Crystal, Space group, System, Functional, Remark, Result
barium oxide, "P63/mmc, no. 194", "nitrogen incorporated on the oxygen sublattice, at the defect's most favorable μ limit", ML-r²SCAN with HSE06 band edges, further charges may be stable, defect formation energy at mid-gap 1.27 eV
InO4N, "Pca21, no. 29", -, ML-r²SCAN+rVV10, -, heat of formation -0.88 eV atom⁻¹
Pt3Ir9Ni14Cr2Er6(1-22) surface, "P1, no. 1", -, ML-DFT-r2SCAN, -, E_vac − E_F 4.24 eV
TiAg2Tl2S4, "C2/m, no. 12", -, ML-DFT-r2SCAN, -, conduction-band effective mass 0.90 m_0
Sc2Ir3Na, Cmmm, (201) surface, ML-DFT-r2SCAN, -, surface energy γ 1.64 J/m^2
Hg2BeTe3, Cmc21, Ag on Hg's site, ML-r²SCAN+rVV10 with HSE06 band edges, further charges may be stable, (0/-1) charge transition level above the VBM 0.00 eV
Mg (0001) in contact with rock salt-structured CaO (001), -, -, ML-r²SCAN+rVV10, this method failed a lab check, interfacial cleavage energy 0.54 J/m^2
MoMgCaSrO6(11-2) surface, "Pc, no. 7", -, ML-DFT-r2SCAN, -, surface energy γ 1.22 J/m^2
silicon monoselenide(112) surface, "P-1, no. 2", -, ML-r²SCAN+rVV10, -, surface energy γ 0.24 J/m^2
Ag6Cr2ZrF23, "P2/m, no. 10", -, ML-r²SCAN+rVV10, -, heat of formation -2.21 eV atom⁻¹
BeRa2Sb2, "Ibam, no. 72", -, ML-r²SCAN+rVV10, -, effective mass of holes 0.42 m_0
RhCo2Ti8C8, "Pnma, no. 62", -, ML-DFT-r2SCAN, -, estimated energy band gap 0.00 eV
AlP (110)/Ge (100) heterojunction, -, -, ML-r²SCAN+rVV10 with HSE06 band edges, -, E_v(AlP) - E_v(Ge) -1.67 eV
amorphous Nb86Mo14 oxide, -, -, ML-DFT-r2SCAN, a learned potential made the glass, static dielectric constant ε_0 23.0
Sr4SiN4, "P21/c, no. 14", interstitial nitrogen, ML-DFT-HSE06, further charges may be stable, (0/-1) charge transition level above the VBM 1.53 eV
PdAg2Cs3F9, "R32, no. 155", -, ML-r²SCAN0, -, heat of formation -2.15 eV atom⁻¹